These calculated values have been blurred a little, so none is exact

approximate HSE06 predicts that the S–S complex (S_{O}–S_{O}) in zinc oxide (ZnO) has a binding energy (positive if they attract) (Fermi level at the conduction band's bottom) of -0.39 eV.